{"compound": "C₉H₁₂N₆OSe", "space_group": "P1̄", "method": "ML-HSE06", "estimated band gap [eV]": 3.56}
{"compound": "Pb2CrN3", "space_group": "Cmce", "method": "ML-HSE06", "estimated band gap [eV]": 0.07}
{"compound": "Mg₅SeS₄", "space_group": "C2/m", "method": "ML-HSE06", "estimated band gap [eV]": 3.50}
{"compound": "ScPdCuAl", "space_group": "F4̄3m", "method": "ML-HSE06", "estimated band gap [eV]": 0.00}